Rough figures, taken from calculations and perturbed at random.

Applied to PtBi on Si(001) (remark: this method failed its lab check), approximate r2SCAN with HSE06 band edges gives the hole injection barrier as about 0.47 eV.
Based on approximate LDA (VASP, on a learned potential's structure, mesh ang: 32), the segregation energy per defect for a Σ27(115) grain boundary in Cu with substitutional S at the loose site (2-fold supercell) is estimated at -0.37 eV.
With exchange and correlation described by approximate r2SCAN meta-GGA, the diffusion activation energy Q for the Mg–vacancy pair moving on the Au sublattice in fcc gold is about 0.9 eV.
Evaluating the valence-band edge of the film above that of the substrate for Pm-3m BaSnO3(110) on Fd-3m Ca2Ta2O7(110) with approximate r2SCAN+rVV10 with HSE06 band edges gives about -2.16 eV.
Using approximate r2SCAN meta-GGA, we find that the charge-state transition level (2-/-) referenced to the VBM for the Be–vacancy complex (Be_B–V_B) in zincblende boron nitride (remark: Be_B–v_B can rearrange into a lower defect) is about 2.19 eV.
The conduction-band edge of the top layer above that of the bottom layer for monolayer PbI2 stacked on monolayer PtO2, according to approximate r2SCAN+rVV10 with HSE06 band edges, is 0.4 eV.
The approximate r2SCAN (Ansatz, on a learned potential's structure, mesh ang: 32) data give the segregation energy per defect for Ir Σ27(115) GB (form 2) + H_Ir (tight site) as about -0.7 eV.
Using approximate r2SCAN with HSE06 band edges, we find that the electron injection barrier for H-terminated diamond(111) contacted by YIn3 (remark: this method failed its lab check) is 4.67 eV.
According to approximate r2SCAN+rVV10 with HSE06 band edges, the electron injection barrier for a film of Be(0001) on Ga2O3(010) (β-gallia structure) equals about 0.85 eV.
As for the GaP/Si(001) interface containing F interstitials (1.69×10¹⁴ cm⁻²), the impurity energy at the interface relative to the Si interior with approximate HSE06 hybrid DFT comes out at -0.4 eV.
Based on approximate r2SCAN meta-GGA, the energy to move the dopant from the silicon interior to the Si0.75Ge0.25 interior for the Si0.75Ge0.25/Si(110) interface containing O interstitials (1.19×10¹⁴ cm⁻²) (remark: the alloy is an ordered stand-in) is estimated at about -0.08 eV.
Going by approximate HSE06 hybrid DFT, the complex binding energy (positive if bound) for neutral defects for the Si–Te complex (Si_Ga–Te_P) in 3C-gallium phosphide should be about 0.80 eV.
When Ge on Y's site next to interstitial H in cubic Y2O3 (Ia-3) is treated with approximate r2SCAN meta-GGA, the complex binding energy (positive if bound) for (Ge_Y-H_i)^{••} from Ge_Y^{•} + H_i^{•} is 0.40 eV.
